Ca12Ir6Al (space group I-42d) / ML-r2SCAN meta-GGA / bulk modulus B_0 49 GPa
NaSbTe2 (space group R-3m) / ML-HSE06+D3 / static relative permittivity 74
Mg4ZnNi7W4O24 (space group C2/c), at 300 K / ML-r2SCAN meta-GGA / phonon thermal conductivity of the isotopically pure crystal 6 W/m-K
Zn2GeS4 (space group I-42m) / ML-HSE06 with spin-orbit coupling / estimated band gap 3.5 eV
LaPdHg (space group P-62m), neutral v_La center, La-rich / ML-r2SCAN meta-GGA / formation energy 3.1 eV
Sr2Cu3Ga4Ge (space group P-4m2) / ML-r2SCAN meta-GGA / Drude plasma frequency 4.9 eV
Cu(111) bonded to pseudobrookite-structured Ta3N5(110) / ML-r²SCAN+rVV10 (remark: this method failed a lab check) / interfacial work of separation 1.5 J m⁻²
Mg3In2S6 (space group P2/c) / ML-r2SCAN meta-GGA (remark: without LO-TO splitting) / highest phonon wavenumber at q = 0 (without LO–TO splitting) 380 cm⁻¹
Ge0.90625Sn0.09375/Si0.96875Ge0.03125 heterojunction, strained to Ge (001) / ML-HSE06+SOC (remark: this method failed a lab check) / valence band discontinuity ΔE_v (positive if higher in Ge0.90625Sn0.09375) 0.7 eV
ZrIn7Co2Si2B (space group P-1) / ML-r2SCAN meta-GGA / Drude plasma frequency 3.0 eV
Pb(100) contact to PtTe2 monolayer / ML-r²SCAN+rVV10 / energy per unit area to separate the interface into unrelaxed slabs 0.5 J m⁻²
Sn3Rh (space group Pm-3n) / ML-r²SCAN+rVV10 / elastic shear modulus 28 GPa